Machine-learning estimates, not calculations

{"formula": "Pm-3n V3Si(110) on Fm-3m Al(100)", "xc": "surrogate r²SCAN+rVV10", "work per unit area to separate the interface into two free surfaces [J/m^2]": 4.1}
{"formula": "RuGe(100) [P213]/Sr4As2O(001) [I4/mmm] junction", "xc": "surrogate r²SCAN+rVV10", "work per unit area to separate the interface into two free surfaces [J/m^2]": 2.04}
{"formula": "Pb(110) [Fm-3m]/ScNi2(110) [Fd-3m] junction", "xc": "surrogate r²SCAN+rVV10", "work per unit area to separate the interface into two free surfaces [J/m^2]": 2.33}
{"formula": "Al(001)/α-silicon nitride-structured Si3N4(0001)", "xc": "surrogate r²SCAN+rVV10", "remark": "this method failed its lab check", "reversible work per unit area to separate the interface into two free surfaces [J/m^2]": 2.03}
{"formula": "Ta2C(0001) [P-3m1]/Cs2GeF6(111) [Fm-3m] junction", "xc": "surrogate r²SCAN+rVV10", "remark": "this method failed a lab check: work of separation", "work per unit area to separate the interface into two free surfaces [J/m^2]": 0.53}
{"formula": "W(110) on RuB2(110) (ruthenium diboride structure)", "xc": "surrogate r²SCAN+rVV10", "remark": "this method has passed no lab check, and failed one on pairs that react", "reversible work per unit area to separate the interface into two free surfaces [J/m^2]": 5.23}
{"formula": "CsGeI3(11-20) [R3m]/SiO2(100) [P41212] junction", "xc": "surrogate r²SCAN+rVV10", "work per unit area to separate the interface into two free surfaces [J/m^2]": 1.36}
{"formula": "HfTe2(0001) [P-3m1]/Ir(111) [Fm-3m] junction", "xc": "surrogate r²SCAN+rVV10", "work per unit area to separate the interface into two free surfaces [J/m^2]": 1.27}
{"formula": "SmSI(0001) [R-3m]/TlBiTe2(01-12) [R-3m] junction", "xc": "surrogate r²SCAN+rVV10", "work per unit area to separate the interface into two free surfaces [J/m^2]": 0.25}
{"formula": "TmMg(100) [Pm-3m]/Cr(111) [Im-3m] junction", "xc": "surrogate r²SCAN+rVV10", "work per unit area to separate the interface into two free surfaces [J/m^2]": 2.95}